Estimates, from a fitted model

For each compound: ML-estimated bandgap [eV]; ML-estimated modulus of compression [GPa]; ML-estimated Hill shear modulus [GPa]; ML-estimated temperature of fusion [kelvin]; ML-estimated atomic volume [Å³/atom]
K$_2$In$_3$CuTe$_6$: 1.23, 21.1, 11.4, 916, 34.3
CsAlGeS$_4$: 3.64, 19.0, 11.0, 1106, 28.2
CsInHf$_2$S$_6$: 2.17, 25.8, 15.4, 1549, 27.8
Sr$_2$TaGaTeO$_8$: 3.92, 90, 45.0, 1637, 14.35
WS0.79O1.21: 1.75, 114, 69, 1800, 14.05
Ba$_3$GaTe$_4$Cl: 1.94, 28.4, 15.7, 1359, 35.4
ZnSe$_{1.85}$S$_{0.15}$O$_5$: 4.30, 38.1, 19.1, 796, 13.98
FeLa$_2$O$_6$Si: 2.05, 154, 62, 1926, 12.07
Ge2In0.16Sb1.84Te5: 0.52, 37.7, 18.7, 757, 29.7
ZnGe$_{0.4}$Si$_{0.6}$P$_2$: 2.00, 89, 53, 1525, 19.43
Sb2SO6: 4.43, 27.1, 15.7, 739, 14.81
CuCSN$_{0.4}$Se$_{0.6}$: 3.04, 38.9, 15.5, 782, 18.59
Ag$_2$O$_{0.91}$Se$_{0.09}$ [P2$_1$/c]: 1.42, 78, 11.2, 1092, 16.46
SrY$_2$S$_4$ [Pnma]: 3.07, 67, 33.5, 1927, 24.2
TlCeAl4Se8: 2.35, 30.8, 17.0, 1348, 26.6
ZnS$_{0.5}$O$_{0.5}$: 2.97, 102, 37.5, 1780, 15.62
Al6MoO12: 3.79, 164, 89, 1845, 10.28
Cs$_4$Sb$_{0.06}$Bi$_{0.94}$As$_3$Se$_7$: 1.14, 16.3, 8.3, 860, 34.7
RbHg$_{0.94}$Cd$_{0.06}$SbSe$_3$: 1.68, 19.2, 10.1, 791, 30.9
Rb$_3$PrNd$_3$IO$_7$: 4.15, 65, 30.6, 1813, 20.9
Ca$_2$Au$_5$H$_7$O$_{13}$: 2.46, 67, 26.5, 904, 11.32
Al$_{0.9}$Ga$_{0.1}$As$_{0.4}$Sb$_{0.6}$: 1.53, 64, 34.9, 1312, 26.2
In$_{0.99}$Zr$_{0.01}$As$_{0.99}$P$_{0.01}$: 0.46, 58, 27.8, 1137, 27.9
Ag$_6$SiO$_{7.52}$S$_{0.48}$Se: 1.83, 78, 21.0, 1001, 14.16